Machine-learning estimates, not calculations

When an Y-on-Hf substitution next to Co in an interstitial position (Y_Hf–Co_i) in m-HfO2 is calculated with ML-HSE06 (remark: shallow levels aren't counted), the transition level above valence band (0/-1) is 4.3 eV. We ran ML-estimated HSE06 on Mg on Al's site next to Te on O's site in alpha-Al2O3 (space group R-3c) and found that its binding energy (positive if they attract) (Mg_Al(-1) + Te_O(+3) → Mg_Al–Te_O(+2)) is 2.06 eV. We ran surrogate HSE06 on a F-on-C substitution next to a S-on-C substitution (FC–SC) in 4H-SiC (space group P63mc) and found that its binding energy (positive if they attract) (F_C(0) + S_C(0) → F_C–S_C(0)) is 1.71 eV. When an In-on-Zr substitution next to a Re-on-Zr substitution (InZr–ReZr) in monoclinic ZrO2 is calculated with ML-predicted HSE06, the binding energy (positive if they attract) (In_Zr(-1) + Re_Zr(+1) → In_Zr–Re_Zr(0)) is 0.31 eV.